These calculated values have been blurred a little, so none is exact

We ran approximate HSE06 on O on N's site next to a vacancy of N in wurtzite AlN and found that its binding energy (positive if they attract) (O_N(+1) + v_N(0) → O_N–v_N(+1)) is 0.43 eV.

We ran approximate HSE06 on Sr on Hf's site next to Zr on Hf's site in m-HfO2 (remark: the host may rearrange around Sr_Hf–Zr_Hf(+2); the host may rearrange around Sr_Hf(+2)) and found that its pair binding energy for a Fermi level at the host's own trapped hole's level is -0.22 eV.

We ran approximate HSE06 on a nearest-neighbor pair of a Li_Ga substitution and Cd in place of one Ga atom in wurtzite GaN and found that its complex binding energy with E_F at the conduction band's bottom is -0.96 eV.

When B on Si's site in 4H-SiC is calculated with approximate HSE06 (remark: at or just beyond a band edge in HSE06), the +1/0 thermodynamic level (from VBM) is 0.15 eV.